Machine-learning estimates for materials that may not exist (not first-principles results)

Compound; Theory; Remark; Predicted optical band gap Eg from the Tauc plot [eV]
amorphous Hf33Zr29Sr24Al14 oxynitride with 32% N; ML-r2SCAN with HSE06's shift; "a learned potential made the glass; this method failed a lab check"; 3.60
amorphous Hf0.81Mg0.19OxNy (N/(N+O) = 0.85); ML-r2SCAN with HSE06's shift; "a learned potential made the glass; this method failed a lab check"; 2.88
amorphous Hf0.86Mg0.14O1.86; ML-r2SCAN with HSE06's shift; "a learned potential made the glass; this method failed a lab check"; 5.52
amorphous Nb60C22Si18 oxide; ML-r2SCAN with HSE06's shift; "a learned potential made the glass; this method failed a lab check"; 4.30
amorphous Ge0.67Ca0.27B0.06O1.7; ML-r2SCAN with HSE06's shift; "a learned potential made the glass; this method failed a lab check"; 4.53
amorphous Ag6In9Sb21Se64; ML-r2SCAN with HSE06's shift; "a learned potential made the glass; this method failed a lab check"; 1.19
amorphous Hf0.68Nb0.24Si0.08O2.12; ML-r2SCAN with HSE06's shift; "a learned potential made the glass; this method failed a lab check"; 4.41
amorphous Te0.6Ti0.3Zr0.1O2; ML-r2SCAN with HSE06's shift; "a learned potential made the glass; this method failed a lab check"; 3.62
amorphous Si0.67P0.27Al0.06O2.105; ML-r2SCAN with HSE06's shift; "a learned potential made the glass; this method failed a lab check"; 7.71
amorphous B57Al43 oxynitride with 50% N; ML-r2SCAN with HSE06's shift; "a learned potential made the glass; this method failed a lab check"; 4.87
amorphous Hf42La37Al21 oxide; ML-r2SCAN with HSE06's shift; "a learned potential made the glass; this method failed a lab check"; 5.58
amorphous Al0.8Sr0.2OxNy (N/(N+O) = 0.3); ML-r2SCAN with HSE06's shift; "a learned potential made the glass; this method failed a lab check"; 4.28
amorphous As19Ge13Se31Te37; ML-r2SCAN with HSE06's shift; "a learned potential made the glass; this method failed a lab check"; 0.97
amorphous W0.64Ta0.36O2.82; ML-r2SCAN with HSE06's shift; "a learned potential made the glass; this method failed a lab check"; 4.04
amorphous Al35Si31Ge20Co14 oxide; ML-r2SCAN with HSE06's shift; "a learned potential made the glass; this method failed a lab check"; 4.97
amorphous Ga14In37Te49; ML-r2SCAN with HSE06's shift; "a learned potential made the glass; this method failed a lab check"; 0.65
amorphous S3Se68Te29; ML-r2SCAN with HSE06's shift; "a learned potential made the glass; this method failed a lab check"; 0.92
amorphous Zr0.57Y0.43O1.785; ML-r2SCAN with HSE06's shift; "a learned potential made the glass; this method failed a lab check"; 5.21
amorphous Al53Si28Mg19 oxide; ML-r2SCAN with HSE06's shift; "a learned potential made the glass; this method failed a lab check"; 5.73
amorphous Hf0.62Ti0.22Ge0.16O2; ML-r2SCAN with HSE06's shift; "a learned potential made the glass; this method failed a lab check"; 4.38
amorphous Ga28As6S66; ML-r2SCAN with HSE06's shift; "a learned potential made the glass; this method failed a lab check"; 2.26
amorphous Si0.8Nb0.18K0.02O2.06; ML-r2SCAN with HSE06's shift; "a learned potential made the glass; this method failed a lab check"; 4.99
amorphous B89Te11 oxide; ML-r2SCAN with HSE06's shift; "a learned potential made the glass; this method failed a lab check"; 5.10
amorphous Zr0.67Al0.29Ge0.04O1.855; ML-r2SCAN with HSE06's shift; "a learned potential made the glass; this method failed a lab check"; 5.24
amorphous La65Mo18Hf17 oxide; ML-r2SCAN with HSE06's shift; "a learned potential made the glass; this method failed a lab check"; 4.13
amorphous Ge41S53Sb6; ML-r2SCAN with HSE06's shift; "a learned potential made the glass; this method failed a lab check"; 1.16
amorphous Si0.54Ba0.26Al0.2O1.64; ML-r2SCAN with HSE06's shift; "a learned potential made the glass; this method failed a lab check"; 6.28
amorphous Nb24Sb31Se29Te16; ML-r2SCAN with HSE06's shift; "a learned potential made the glass; this method failed a lab check"; 1.18
amorphous Ta0.62Bi0.38O2.12; ML-r2SCAN with HSE06's shift; "a learned potential made the glass; this method failed a lab check"; 4.14
amorphous Al0.58P0.2B0.14Si0.08O1.74; ML-r2SCAN with HSE06's shift; "a learned potential made the glass; this method failed a lab check"; 6.68
amorphous Mg49Nb43Co8 oxide; ML-r2SCAN with HSE06's shift; "a learned potential made the glass; this method failed a lab check"; 4.35
amorphous Al0.71B0.29OxNy (N/(N+O) = 0.24); ML-r2SCAN with HSE06's shift; "a learned potential made the glass; this method failed a lab check"; 5.32